These calculated values have been blurred a little, so none is exact.

We report the approximate r2SCAN meta-GGA segregation energy from bulk Ge for Br_i at the Si₀.₅Ge₀.₅/Ge(001) heterointerface (1.55×10¹⁴ cm⁻²) (remark: the alloy is an ordered stand-in) as about -0.11 eV.
The value we adopt for the approximate r2SCAN meta-GGA binding energy Eb (isolated defects minus complex) for S_N[+1] + V_Al[-2] → (S_N-V_Al)[-1] of the vacancy-sulfur pair (V_Al–S_N) in aluminum nitride (remark: S_N–v_Al can rearrange into a lower defect; v_Al can rearrange into a lower defect) is about 3.0 eV.
The approximate r2SCAN meta-GGA binding energy Eb (isolated defects minus complex) for Cl_C[+1] + N_C[+1] → (Cl_C-N_C)[+2] for the nitrogen-chlorine pair (N_C–Cl_C) in 4H-silicon carbide is about 0.0 eV.
For Mg in place of Ga or In at the interface of In0.25Ga0.75As on GaAs(001) (1.56×10¹⁴ per cm²), the approximate r2SCAN meta-GGA impurity segregation energy (interface minus bulk GaAs) is -0.20 eV.
For the SrFI/BiBrTe vdW heterojunction, approximate r2SCAN+rVV10 with HSE06 band edges gives the conduction band lineup (top layer measured from the bottom layer) as 2.6 eV.
For vacancy-assisted diffusion of substitutional tantalum on copper sites in copper, the monovacancy formation energy expected from approximate r2SCAN meta-GGA is about 1.05 eV.
For a system consisting of interstitial Se in the amorphous film of an a-Ti₀.₅₀Si₀.₅₀/Si contact (site 3, 1 Ti and 6 Si neighbors, sample 22), the approximate HSE06 + spin-orbit coupling electron Schottky barrier shift ΔφBn is -0.16 eV.
This section concerns Fm3̄m HoN(100) with an I4̄2d CdGeAs₂(110) overlayer (remark: 4f levels left out), whose valence band lineup (film measured from the substrate) in approximate r2SCAN+rVV10 with HSE06 band edges is about 0.43 eV.
The approximate r2SCAN (Ansatz, unrelaxed, k points: 2) value of the energy change on segregation from the bulk for Ga for Si in plane 3 (site 2, with 4 Si as neighbours) at a contact of amorphous Ti0.50Si0.50 on Si, sample 1 is -0.24 eV.
Property: EF − Ev at the interface; system: the Li–ZnTe(001) interface (remark: this method failed a lab check: a barrier's change between two contacts on one III–V crystal; this method failed a lab check: a barrier's change between two nitrides or other such compounds on Si or Ge); approximate r2SCAN with HSE06 band edges value: about 1.9 eV.
In the approximate r2SCAN meta-GGA description of the oxygen-nitrogen pair (O_C–N_C) in 4H-silicon carbide, the binding energy Eb (isolated defects minus complex) for N_C[+1] + O_C[+2] → (N_C-O_C)[+3] is -0.90 eV.
Applied to the zinc-zinc pair (Zn_Si–Zn_Si) in silicon, approximate HSE06 hybrid DFT gives the binding energy Eb (isolated defects minus complex) for neutral defects as about 1.68 eV.
The approximate r2SCAN+rVV10 with HSE06 band edges Ec − EF at the interface for a Pm3̄m YPt₃(110)/F4̄3m AlAs(110) Schottky contact (remark: this method failed a lab check: a barrier's change between two metals on one substrate) is 0.74 eV.
For bromine hopping between interstitial positions in hafnium oxide (P2₁/c, monoclinic, 1+ charge state), the approximate r2SCAN meta-GGA migration barrier in the (1 0 0) plane is 1.40 eV.
For a system consisting of lead substituted for germanium or silicon at the interface of Ge grown on Si(001) (1.69×10¹⁴ cm⁻²), the approximate HSE06 hybrid DFT partitioning energy (bulk Ge minus bulk Si) is about 0.0 eV.
For vacancy-assisted diffusion of substitutional aluminum on lanthanum sites in lanthanum oxide (P3̄m1, hexagonal, 3- charge state) (remark: The lowest form's or the saddle's largest moves, in the smaller cell and then in HSE06, add up to over 0.8 Å, so HSE06's value is less sure), the migration barrier ΔEm in all three dimensions (upper limit) expected from approximate r2SCAN meta-GGA is 2.45 eV.
